Machine-learning estimates, not calculations

We ran surrogate HSE06 on the N_C-W_C pair in 3C-SiC (remark: shallow levels aren't counted) and found that its ε(+1/0) measured down from the conduction band edge is 0.07 eV. When Fe on Al's site next to In on Al's site in α-Al2O3 is calculated with ML-predicted HSE06, the neutral binding energy is 0.07 eV.